Approximate values: calculated results with some random noise added.

Density functional theory with approximate r2SCAN+rVV10 with HSE06 band edges puts the conduction offset (film less substrate) for the PbS (100)/InGaO3 (11-20) heterojunction at -0.52 eV.
For Ge on Zr's site next to a vacancy of Zr in monoclinic ZrO2 (P21/c) (remark: the host may rearrange around Ge_Zr–v_Zr(0); the host may rearrange around v_Zr(0); v_Zr can rearrange into a lower defect), the approximate PBE0 binding energy (positive if they attract) (Ge_Zr(0) + v_Zr(0) → Ge_Zr–v_Zr(0)) is about 0.53 eV.
For the shift of the electron barrier for P_Ge on the film side of the a-Ti0.62(Si,Ge)0.38/Si0.5Ge0.5 contact (sample 1, site 4, neighbors: 4 Ti + 1 Ge + 2 Si), the approximate HSE06 (VASP, unrelaxed, k points: 2) value is about 0.01 eV.
Evaluating the transition level above valence band (0/-1) for In on Ga's site next to a vacancy of Ga in beta-Ga2O3 (C2/m) (remark: In_Ga–v_Ga can rearrange into a lower defect) with approximate r2SCAN gives about 0.28 eV.
Evaluating the transition level above valence band (+2/+1) for a zirconium–calcium defect pair (Zr_Al–Ca_Al) in α-aluminium oxide (R-3c, No. 167) with approximate HSE06 gives 0.1 eV.
